Neural-network predictions for possibly hypothetical materials (not simulated directly):

ML-r²SCAN+rVV10 run on amorphous Ta68Y25S7 oxide (remark: a learned potential made the glass) finished: density = 6.9 g/cm3
ML-DFT (r2SCAN) run on N4Nb3Sc (space group #221) finished: K0 = 299 GPa
ML-DFT (r2SCAN) run on Au2NbSr (space group #51) finished: plasma energy = 3.8 eV
ML-DFT (r2SCAN) run on BaFeS5Sm2 (space group #140), (103) face finished: surface energy = 0.6 J m-2